Cu0.97Co0.03PO5.5H4 has an ML-estimated enthalpy of formation ΔH_f that is -1.46 eV/atom.
CoSe3Y has an ML-estimated enthalpy of formation ΔH_f that is -1.29 eV/atom.